Estimated by a model fitted to DFT

formula & method & remark & work of interfacial separation [J m-2] \\
\hline
P21/m MoTe2(001) on R-3m RbTmS2(10-14) & estimated r²SCAN+rVV10 & this method failed a lab check: work of separation & 0.33 \\